Output of a DFT surrogate for possibly hypothetical materials (not calculations):

Calculations on Ca₂GaSbO₆ in No. 146 with ML-r²SCAN shifted to the HSE06 gap yield a direct-transition absorption coefficient α(589 nm) of 0.0 per μm. Calculations on PrLa₃(BO₃)₄ in No. 2 with ML-r²SCAN shifted to the HSE06 gap yield an ideal solar cell efficiency for a 0.5 μm thick absorber with direct absorption only of 0.0 %. Calculations on MgPdMn₂O₄ in No. 121 (temperature: 300 K) with ML-r2SCAN meta-GGA yield a Γ_4ph as a percentage of Γ_total for heat-carrying phonons of 9.1. With ML-r²SCAN shifted to the HSE06 gap + spin-orbit coupling, we obtain for TlBiSnCl6 in P312 an optical anisotropy Δn in the long-wavelength limit of 0.0251. With ML-r2SCAN meta-GGA, we obtain for MnFeGe₂ in No. 38 a root-mean-square Fermi velocity of 4.33 ×10⁵ m/s. Calculations on LiAlBi₂ in No. 164 with ML-r2SCAN meta-GGA yield a Young's modulus of 41.8 GPa. With ML-HSE06+D3, we obtain for ordered Ce₂Te₁.₅Se₁.₅ in No. 160 a magnetic moment per atom of 0.312 Bohr magnetons per atom. With ML-r2SCAN meta-GGA, we obtain for Cs₄ZrO₄ in No. 14 (temperature: 300 K) a median τ_ph (heat carriers) of 4.8 ps.